ML-r2SCAN+rVV10 gives non-crystalline Al0.61Zn0.27W0.12O1.54 (remark: a learned potential made the glass) a density of 4.44 g/cm³.

ML-r2SCAN gives a-Ni0.46B0.29Fe0.2Ga0.05 (remark: a learned potential made the glass) a density of 7.78 g/cm³.

ML-r2SCAN+rVV10 predicts that non-crystalline As0.37Se0.34Zr0.29 (remark: a learned potential made the glass) has a density of 5.29 g/cm³.

ML-r2SCAN+rVV10 predicts that non-crystalline Al0.56La0.38Ca0.06O1.47 (remark: a learned potential made the glass) has a density of 4.56 g/cm³.

ML-r2SCAN gives a-Fe0.43Co0.35P0.15C0.07 (remark: a learned potential made the glass) a density of 7.53 g/cm³.

ML-r2SCAN+rVV10 predicts that non-crystalline S0.5As0.25Ga0.17Sb0.08 (remark: a learned potential made the glass) has a density of 3.74 g/cm³.

ML-r2SCAN+rVV10 predicts that non-crystalline Cr0.53Hf0.37Se0.1 (remark: a learned potential made the glass) has a density of 9.98 g/cm³.

ML-r2SCAN+rVV10 predicts that non-crystalline aluminum zirconium oxynitride (Al0.77Zr0.23O0.807N0.538) (remark: a learned potential made the glass) has a density of 3.81 g/cm³.

ML-r2SCAN+rVV10 predicts that non-crystalline Ta0.8Ti0.17Si0.03Ox (remark: a learned potential made the glass) has a density of 6.88 g/cm³.

ML-r2SCAN+rVV10 predicts that non-crystalline Al0.55Ti0.32Ba0.13O1.59 (remark: a learned potential made the glass) has a density of 3.74 g/cm³.

ML-r2SCAN+rVV10 predicts that non-crystalline Te0.38As0.36Si0.15Ge0.11 (remark: a learned potential made the glass) has a density of 4.79 g/cm³.

ML-r2SCAN+rVV10 predicts that non-crystalline gallium indium oxide (Ga0.82In0.18O1.5) (remark: a learned potential made the glass) has a density of 5.59 g/cm³.

ML-r2SCAN+rVV10 predicts that non-crystalline Hf0.78Sr0.14Zr0.08Ox (remark: a learned potential made the glass) has a density of 8.39 g/cm³.

ML-r2SCAN+rVV10 gives non-crystalline Sr0.47Si0.41Ti0.12O1.53 (remark: a learned potential made the glass) a density of 3.67 g/cm³.

ML-r2SCAN+rVV10 gives non-crystalline Si0.38Ti0.36Al0.26O1.87 (remark: a learned potential made the glass) a density of 2.93 g/cm³.

ML-r2SCAN+rVV10 predicts that non-crystalline B0.51Hf0.28Nb0.21O1.85 (remark: a learned potential made the glass) has a density of 4.77 g/cm³.

ML-r2SCAN+rVV10 gives non-crystalline silicon magnesium barium oxynitride (Si0.67Mg0.17Ba0.16O0.636N0.689) (remark: a learned potential made the glass) a density of 3.43 g/cm³.

ML-r2SCAN predicts that amorphous Si77Co12B5Ni6 (remark: a learned potential made the glass) has a density of 4.25 g/cm³.

ML-r2SCAN+rVV10 gives non-crystalline Si0.81Ta0.19Ox (remark: a learned potential made the glass) a density of 3.25 g/cm³.

ML-r2SCAN+rVV10 gives amorphous Ba69Al29Se2 oxide (remark: a learned potential made the glass) a density of 5.05 g/cm³.

ML-r2SCAN predicts that a-Ca0.78Y0.14Nb0.08 (remark: a learned potential made the glass) has a density of 2.18 g/cm³.

ML-r2SCAN+rVV10 predicts that non-crystalline Ta0.61Zn0.28Ti0.11O2.02 (remark: a learned potential made the glass) has a density of 7.03 g/cm³.

ML-r2SCAN+rVV10 predicts that non-crystalline zirconium aluminum oxynitride (Zr0.69Al0.31O1.556N0.192) (remark: a learned potential made the glass) has a density of 4.94 g/cm³.

ML-r2SCAN+rVV10 gives non-crystalline Si0.44Ge0.21S0.21Se0.14 (remark: a learned potential made the glass) a density of 3.25 g/cm³.